We used a machine-learned model to estimate what the named method would give for every value below; these are not calculations or measurements. Some random noise has been added.

The predicted separation energy per unit area (after relaxation, impurity kept on the side that minimizes the energy) for the Ru (0001)-on-tungsten carbide-structured TaN (10-10) interface carrying Ti at a coverage of 1/4 ML (remark: this method has passed no lab check, and failed one on pairs that react), using ML-r2SCAN+rVV10, is 3.6 J m-2.
The value we adopt for the ML-HSE06 neutral-interstitial binding energy of α-Ge containing one Cl atom in an interstitial position attached to a dopant-vacancy complex of composition N4V is 3.2 eV.
For the binding energy (positive if they attract) (between neutral defects) for the vacancy–Zn complex (VW–ZnW) in 2H-tungsten diselenide, the ML-HSE06 value is about 0.6 eV.
With ML-HSE06, the pairing energy for neutral pair from neutral constituents (positive means attraction) for a boron-for-germanium substitution next to an aluminum-for-germanium substitution (B_Ge–Al_Ge) in zinc blende SiGe (chemically ordered alloy) is 0.1 eV.
The ML-HSE06 number for the binding energy (positive if they attract) (between neutral defects) of ruthenium on the germanium site complexed with nickel at an interstitial site (Ru_Ge–Ni_i) in zinc blende Si0.5Ge0.5 (an ordered alloy) is about 1.4 eV.
System: an interface holding Mn at a dose of 3.3e14 cm^-2 between V (110) and PbF2 (111) (remark: this method failed a lab check: a work of adhesion's change between two substrates); functional: ML-r2SCAN+rVV10; separation energy per unit area (after relaxation, impurity kept on the side that minimizes the energy): 1.6 J m-2.
At the ML-r2SCAN level, the segregation energy per atom (most stable interface position minus a position inside the semiconductor) for the Mo_i defect at the Si (100) face beneath a layer of ZrGe (remark: an idealized interface) is -2.4 eV.
The predicted relaxed separation energy per unit area for YB6 (111) covered first with 2.6 atoms of H per square nanometre and then with CuAu (101) (remark: this method has passed no lab check, and failed one on pairs that react), using ML-r2SCAN+rVV10, is 1.71 J m-2.
[ML-HSE06] The interstitial trapping energy (energy before capture minus energy after, neutral charge states throughout) for the complex formed when an extra Ta atom between lattice sites joins the vacancy-dopant cluster SbV in α-Ge is 3.10 eV.
Next is Ru on Ge's site next to Se on Si's site in zinc-blende SiGe (F-43m, an ordered alloy), where ML-HSE06 puts the E_bind for neutral pair from neutral constituents (> 0 is attractive) at about 1.8 eV.
